Surrogate-model predictions

Q: What does surrogate r²SCAN+rVV10 give for the hexagonal MoP (0001)/trigonal MgO₂H₂ (0001) interface (remark: this method failed a lab check: work of separation)?
A: The separation work is 0.73 J/m2.

Task: estimate the surrogate r²SCAN+rVV10 result for the tetragonal ZnF₂ (101)/chalcopyrite CuInTe₂ (110) interface.
Answer: separation work 0.44 J/m2

Task: estimate the surrogate r²SCAN+rVV10 result for the tetragonal KrF₂ (101)/hexagonal MoSe₂ (0001) interface.
Answer: separation work 0.26 J/m2

Q: What does surrogate r²SCAN+rVV10 give for the tetragonal TiAl (101)/cubic CaSe (100) interface (remark: this method failed a lab check: work of separation)?
A: The separation work is 0.89 J/m2.

Q: What does surrogate r²SCAN+rVV10 give for the tetragonal WB (001)/cubic V₃Si (100) interface?
A: The separation work is 4.37 J/m2.

Q: What does surrogate r²SCAN+rVV10 give for the orthorhombic InS (010)/cubic ScPtSb (110) interface?
A: The separation work is 1.23 J/m2.

Q: What does surrogate r²SCAN+rVV10 give for the face-centered cubic Pt (111)/cubic LaAlO₃ (110) interface (remark: this method failed a lab check: work of separation)?
A: The separation work is 1.49 J/m2.

Q: What does surrogate r²SCAN+rVV10 give for the β-Co (111)/β-Ta₂N (0001) interface?
A: The separation work is 5.57 J/m2.

Task: estimate the surrogate r²SCAN+rVV10 result for Pnma SrZrO3(101) on I4/mmm Ba2ZnN2(001).
Answer: separation work 2.8 J/m2

Q: What does surrogate r²SCAN+rVV10 give for the MgCu2-type YNi₂ (110)/quartz-type AlAsO₄ (101̄2) interface (remark: this method failed a lab check: work of separation)?
A: The separation work is 3.42 J/m2.

Q: What does surrogate r²SCAN+rVV10 give for the tetragonal TiAl (001)/tetragonal Ba₂PbO₄ (110) interface (remark: this method failed a lab check: work of separation)?
A: The separation work is 4.76 J/m2.

Q: What does surrogate r²SCAN+rVV10 give for the cubic Laves phase MgCu₂ (111)/rhombohedral Fe₂O₃ (0001) interface (remark: this method failed a lab check: work of separation)?
A: The separation work is 3.48 J/m2.

Q: What does surrogate r²SCAN+rVV10 give for a Ni (111)/ZrO₂ (1̄11) (baddeleyite type) stack (remark: this method failed a lab check: a work of adhesion's change between two substrates)?
A: The ideal work of separation (W_sep) is 1.47 J/m2.

Task: estimate the surrogate r²SCAN+rVV10 result for the CsCl-type HoRh (110)/trirutile-type MgTa₂O₆ (101) interface (remark: this method failed a lab check: work of separation).
Answer: separation work 1.83 J/m2

Task: estimate the surrogate r²SCAN+rVV10 result for the tetragonal ZnGeAs₂ (100)/cubic perovskite KMgH₃ (100) interface.
Answer: separation work 0.9 J/m2

Task: estimate the surrogate r²SCAN+rVV10 result for the rhombohedral Fe₂O₃ (011̄2)/tetragonal SrCu₂O₂ (100) interface.
Answer: separation work 1.67 J/m2